Predictions of a model fitted to DFT for possibly hypothetical materials (not simulated directly):

ML-r2SCAN+rVV10 gives melt-quenched amorphous In₀.₅₄Hf₀.₃₃Ga₀.₁₃O₁.₆₆ (remark: a learned potential made the glass) a Young modulus of 118 GPa. ML-DFT-r2SCAN predicts that H1 Ni1 Rh1 (Pnna) has a bulk modulus of 220 GPa. ML-r2SCAN+rVV10 predicts that Cd1 Mg2 Se2 Te2 Zn1 (P1̄) has a mean linear CTE at 300 K of 6 ×10⁻⁶ K⁻¹. ML-r2SCAN+rVV10 predicts that ScPd2 (Fddd) has an E_form of -0.9 eV per atom. ML-DFT-r2SCAN predicts that melt-quenched amorphous La₀.₅₄Si₀.₄₆O₁.₇₃ (remark: a learned potential made the glass) has a static relative permittivity εr of 15. ML-DFT-HSE06 predicts that an interstitial H atom (Hᵢ) in HfSe₃ (hafnium triselenide) (P2₁/m) (remark: further charges may be stable) has a (+1/0) charge transition level above the VBM of 0.7 eV. ML-r2SCAN+rVV10 gives amorphous Te47Sn25Al16Ta12 oxide (remark: a learned potential made the glass) a formation energy E_f of -1.8 eV per atom. ML-DFT-PBEsol predicts that Bi6 Cs6 Ga1 O13 (Cmcm) has an electron-phonon resistivity at 300 K of 91 μΩ·cm. an ML model of the study of a defect (r2SCAN, against HSE06's band edges, with one trapped carrier's self-interaction removed) predicts that Lu-site Hf (Hf_{Lu}) in LuTaO₄ (lutetium tantalate) (P2/c) (remark: further charges may be stable) has a defect formation enthalpy at mid-gap EF under the growth conditions most favourable to the defect of -1.3 eV. ML-DFT-r2SCAN predicts that CoMn on amorphous ZrO₂ (remark: a learned potential made the glass; this method failed a lab check) has an effective gate work function φm,eff of 4.3 eV. ML-r2SCAN+rVV10 with HSE06 band edges predicts that SnSe₂ monolayer in contact with TaN(100) (remark: this method failed a lab check) has an n-type Schottky barrier of 0.1 eV. ML-DFT-HSE06 gives Mg5 O9 Zn4 (P3̄m1) an ε∞ of 3.5. ML-DFT-r2SCAN gives a TaPd₂/CdTe(001) Schottky junction an interface energy E_int of 0.8 J/m^2. ML-DFT-r2SCAN predicts that ScVWO7 (P21/c) has an E_form of -2.8 eV per atom. ML-r2SCAN with HSE06 band edges gives an YRh₅/O-terminated diamond(001) Schottky junction (remark: this method failed a lab check) an n-type Schottky barrier of 3.6 eV. an ML model of a learned potential predicts that melt-quenched amorphous S₀.₃₅Si₀.₃₂Sb₀.₁₉Te₀.₁₄ has a ρ of 3.3 g cm⁻³. ML-r2SCAN+rVV10 with HSE06 band edges predicts that a W vacancy (V_{W}) in Cu₂WS₄ (copper tungsten sulfide) (P2₁/c) (remark: further charges may be stable) has a (0/-1) charge transition level above the VBM of 1.6 eV. ML-r2SCAN on a learned potential's paths gives vacancy-mediated Al self-diffusion in Al3 Ru1 (I4/mmm) (path: the easiest) a migration barrier of 0.5 eV. ML-HSE06+SOC gives GaAs0.0625P0.9375/In0.0625Al0.9375As0.125P0.875 on GaAs(001) (remark: this method failed a lab check) a valence-band edge of GaAs₀.₀₆₂₅P₀.₉₃₇₅ above that of In₀.₀₆₂₅Al₀.₉₃₇₅As₀.₁₂₅P₀.₈₇₅ of 0.6 eV. ML-HSE06+SOC gives Hg₀.₆₈₇₅Zn₀.₃₁₂₅S₀.₃₇₅Te₀.₆₂₅/Zn₀.₅Hg₀.₅Te grown on AlSb(001) (remark: this method failed a lab check) a conduction-band edge of Hg₀.₅Zn₀.₅Te above that of Hg₀.₆₈₇₅Zn₀.₃₁₂₅S₀.₃₇₅Te₀.₆₂₅ of 0.6 eV. ML-DFT-r2SCAN predicts that As8 Cu1 Pd7 Tm16 (Pm3̄m) has a bulk modulus of 96 GPa. ML-DFT-r2SCAN gives the (0001) surface of Zr2Mn2C3 (R-3m) a γ_surf of 1.5 J/m^2. ML-r2SCAN+rVV10 with HSE06 band edges gives a trigonal Ta₂C(0001) contact to rhombohedral Ge₄As₂Te₇(0001) (remark: this method failed a lab check) an n-type Schottky barrier of 0.0 eV. ML-DFT-r2SCAN gives amorphous Ta51Si42Te7 oxide (remark: a learned potential made the glass) a static relative permittivity εr of 10. ML-r2SCAN+rVV10 predicts that BL Ni(SeH)₂ (remark: this method failed a lab check) has a work of adhesion (Wad) of 0.42 J/m^2. ML-DFT-HSE06 predicts that the (102) surface of K3AsS4 (P-421c) (from the bulk band edges) has a VBM depth below vacuum of 5.0 eV. ML-DFT-HSE06 gives amorphous Si48Y44Ti8 oxynitride with 17% N (remark: a learned potential made the glass) a predicted energy gap including band tails of 3.9 eV. ML-r2SCAN with HSE06 band edges predicts that interstitial Rh in NaAl2RhF10 (R-3) (in the growth that favours it most) (remark: further charges may be stable) has an E_form (EF at midgap) of 3.8 eV. ML-DFT (LDA) predicts that the (121) surface of Ba1 Mg5 S2 (Immm) has a work function of 3.3 eV. ML-r2SCAN+rVV10 predicts that R-3m GeSb2Te4(0001) on P21/m V2O5(001) (remark: this method failed a lab check) has an ideal work of separation (W_sep) of 0.4 J/m^2. ML-DFT-r2SCAN gives As1 Ir1 Pd1 (P3̄) an E_form of -0.2 eV per atom. ML-r2SCAN+rVV10 with HSE06 band edges predicts that an As-on-Al antisite defect (As_{Al}) in Al2 As3 Na3 (P2₁/m) (at the allowed chemical potentials that minimize its formation energy) (remark: further charges may be stable) has an E_form (EF at midgap) of 1.3 eV.